Estimated by a model fitted to DFT

- rhombohedral Sr3P2O8(01-12) with a tetragonal Nb5Ge3(110) overlayer: ML-predicted r2SCAN+rVV10 (remark: this method failed a lab check: work of separation) work of separation 1.56 J/m²
- body-centered cubic Li(100) with a tetragonal Mo5Si3(100) overlayer: ML-predicted r2SCAN+rVV10 work of separation 2.35 J/m²
- Ce(111) on SiO2(110) (rutile structure): ML-predicted r2SCAN+rVV10 (remark: this method failed a lab check: a work of adhesion's change between two substrates) work of separation 1.9 J/m²
- SnSe(100) [Pnma] with a rutile-type RuO2(100) overlayer: ML-predicted r2SCAN+rVV10 (remark: this method failed a lab check: work of separation) work of separation 0.93 J/m²
- tetragonal BaNb7O9(001) with a cubic ZrIr3(100) overlayer: ML-predicted r2SCAN+rVV10 work of separation 2.03 J/m²
- Pt(111) on a ZnF2(100) substrate: ML-predicted r2SCAN+rVV10 (remark: this method has passed no lab check, and failed one on pairs that react) work of separation 0.5 J/m²
- Pm-3m HoMg(100) on P63mc MoN(10-10): ML-predicted r2SCAN+rVV10 work of separation 3.48 J/m²
- α-ZnAl2S4(110) with a body-centered cubic Na(110) overlayer: ML-predicted r2SCAN+rVV10 (remark: this method failed a lab check: work of separation) work of separation 0.85 J/m²
- B1 NaI(110) with a cubic HoTl(111) overlayer: ML-predicted r2SCAN+rVV10 (remark: this method failed a lab check: work of separation) work of separation 0.57 J/m²
- Pm-3m PrHg(111) on Immm Nb3B4(001): ML-predicted r2SCAN+rVV10 work of separation 2.79 J/m²
- tetragonal MgSiAs2(100) with a cubic CoSi(110) overlayer: ML-predicted r2SCAN+rVV10 (remark: this method failed a lab check: work of separation) work of separation 1.62 J/m²
- cubic BP(110) with a hexagonal Hf5Si3(10-10) overlayer: ML-predicted r2SCAN+rVV10 (remark: this method failed a lab check: work of separation) work of separation 3.75 J/m²
- orthorhombic K2PtS2(011) with an orthorhombic CaAg(001) overlayer: ML-predicted r2SCAN+rVV10 (remark: this method failed a lab check: work of separation) work of separation 0.63 J/m²
- Zr(0001) on a HfSi2(111) substrate: ML-predicted r2SCAN+rVV10 (remark: this method has passed no lab check, and failed one on pairs that react) work of separation 3.77 J/m²
- hexagonal CrSi2(10-10) with a cubic Pd16S7(110) overlayer: ML-predicted r2SCAN+rVV10 (remark: this method failed a lab check: work of separation) work of separation 3.82 J/m²
- cubic Rb2Se(111) with a cubic V3Sn(100) overlayer: ML-predicted r2SCAN+rVV10 (remark: this method failed a lab check: work of separation) work of separation 0.75 J/m²
- monoclinic SrGa4O7(110) with a hexagonal C(0001) overlayer: ML-predicted r2SCAN+rVV10 (remark: this method failed a lab check: work of separation) work of separation 0.31 J/m²
- cubic CdSe(111)A with a cubic CdS(111)B overlayer: ML-predicted r2SCAN+rVV10 work of separation 1.67 J/m²
- Fm-3m LaSe(100) on R-3m SrSn2As2(0001): ML-predicted r2SCAN+rVV10 work of separation 0.72 J/m²
- Pm-3m YbHg(110) on I4/mmm Ba4As2O(101): ML-predicted r2SCAN+rVV10 (remark: this method failed a lab check: work of separation) work of separation 1.04 J/m²
- Fm-3m Ir(110) on Pm-3m HfRu(100): ML-predicted r2SCAN+rVV10 work of separation 6.15 J/m²
- TiAl(101) on RuO2(110) (rutile structure): ML-predicted r2SCAN+rVV10 (remark: this method has passed no lab check, and failed one on pairs that react) work of separation 4.63 J/m²
- cubic Rb2PtCl6(100) with a M'-type GdTaO4(11-1) overlayer: ML-predicted r2SCAN+rVV10 work of separation 0.28 J/m²
- tetragonal CuAu(101) with a B2 PrHg(100) overlayer: ML-predicted r2SCAN+rVV10 work of separation 2.59 J/m²